Machine-learning estimates, not calculations

With ML-HSE06, we obtain for a complex of Bi in place of one Ge atom and F on the Ge site in germanium an energy released by the reaction Bi_Ge(+1) + F_Ge(+1) → Bi_Ge–F_Ge(+2) of 0.96 eV.
With ML-estimated HSE06, we obtain for As on Al's site next to a vacancy of Al in alpha-Al2O3 in R-3c an energy lowering upon pairing, As_Al(+2) + v_Al(-3) → As_Al–v_Al(-1) of 2.9 eV.